Machine-learning estimates

ML-r2SCAN gives a neutral O-site vacancy (V_O) in rhombohedral Ir3TiPb4O14 in R-3m, #166 (O-rich conditions) a ΔE_f of 0.0 eV.
ML-r2SCAN+U gives tetragonal Cr2CdBiO8 in I-4m2, #119 a m_e* of 3 m_e.
ML-r2SCAN predicts that a neutral N-site vacancy (V_N) in monoclinic Ga2La4N in C2/m, #12 (N-rich conditions) has a ΔE_f of 3.5 eV.
ML-r2SCAN gives monoclinic Cr2AuSe4 in Pm, #6 a modulus of rigidity of 20 GPa.
an ML model of a dielectric-dependent hybrid + SOC predicts that LaAl0.75Sc0.25O3/AgTa0.25Nb0.75O3 on SrTiO3(001) (remark: this method failed a lab check) has a conduction-band offset (AgTa0.25Nb0.75O3 minus LaAl0.75Sc0.25O3) of -2.9 eV.
ML-DD-RSH-CAM gives antisite Cr on the Rb sublattice (Cr_Rb) in trigonal Cr2AcRbO8 in P-3m1, #164 (remark: further charges may be stable) an ε(0/+) − E_v of 4.4 eV.
ML-r2SCAN gives tetragonal ZrHf2Sb in P42/mmc, #131 a modulus of rigidity of 40 GPa.
ML-r2SCAN+U gives triclinic BaV2P4O14 in P-1, #2 a modulus of rigidity of 43 GPa.